Estimates from a network trained on simulations for materials that may not exist:

Sr7Hf(BO3)6 (R-3), Be on B's site, in the growth that favours it most | ML-r²SCAN with HSE06 band edges (remark: further charges may be stable) | energy of defect formation with the Fermi level at the gap centre 0.78 eV
Ca8SnCo7Cl32 (P1) | ML-r²SCAN+U | K$_{0}$ 19.6 GPa
cubic Fe(110)/orthorhombic Ba$_{3}$GeO(010) stack | ML-r²SCAN+rVV10 with HSE06 band edges (remark: this method failed a lab check) | electron barrier height 0.71 eV
CsGaTeSe (Cc), N on Se's site | ML-HSE06 (remark: further charges may be stable) | ε(0/1−) − E$_{v}$ 0.88 eV